formula  functional  remark  electron barrier height [eV]
V8N(100) (P42/mnm)/Sb2S3(100) (Pnma) Schottky contact  ML-r2SCAN+rVV10 with HSE06 band edges  this method failed a lab check  0.78
ZrAl3(101) (I4/mmm)/SrN6(001) (Fddd) Schottky contact  ML-r2SCAN+rVV10 with HSE06 band edges  this method failed a lab check  1.51
Au(111) (Fm-3m)/Sm2O2Se(01-11) (P-3m1) Schottky contact  ML-r2SCAN+rVV10 with HSE06 band edges  this method failed a lab check; 4f levels left out  1.79
BaPd(010) (Cmcm)/RbCl(110) (Fm-3m) Schottky contact, fit 4  ML-r2SCAN+rVV10 with HSE06 band edges  this method failed a lab check  0.73
Al(111) (Fm-3m)/LiO(11-20) (P63/mmc) Schottky contact  ML-r2SCAN+rVV10 with HSE06 band edges  this method failed a lab check  1.19
Ta2AlC(0001) (P63/mmc)/GaN(110) (F-43m) Schottky contact, fit 2  ML-r2SCAN+rVV10 with HSE06 band edges  this method failed a lab check  0.50
Hf(10-10) (P63/mmc)/CaO(100) (Fm-3m) Schottky contact  ML-r2SCAN+rVV10 with HSE06 band edges  this method failed a lab check  0.82
Co(111) (Fm-3m)/PbTiO3(210) (P4mm) Schottky contact  ML-r2SCAN+rVV10 with HSE06 band edges  this method failed a lab check  0.81
P63/mmc Mg(10-11) on Pca21 Bi2MoO6(110)  ML-r2SCAN+rVV10 with HSE06 band edges  this method failed a lab check  -0.05
WN(0001) (P-6m2)/InGaSb2(001) (P-4m2) [zincblende (100)] Schottky contact  ML-r2SCAN+rVV10 with HSE06 band edges  this method failed a lab check  0.06
CoB(001) (Pnma)/Ca4P2O(001) (I4/mmm) Schottky contact, fit 2  ML-r2SCAN+rVV10 with HSE06 band edges  this method failed a lab check  0.67
Ti2N(210) (P42/mnm)/SrN2O6(111) (Pa-3) Schottky contact  ML-r2SCAN+rVV10 with HSE06 band edges  this method failed a lab check  1.00